Machine-learning estimates, not calculations

## monoclinic HfO2, I_O substitutional defect next to substitutional Nb on the Hf site
estimated HSE06 results
remark: shallow levels aren't counted
transition level for +4/+2 relative to the VBM: 0.9 eV

## 4H-SiC, Te_C-Cu_i complex
surrogate HSE06 results
remark: shallow levels aren't counted
ε(0/-1) measured down from the conduction band edge: 0.23 eV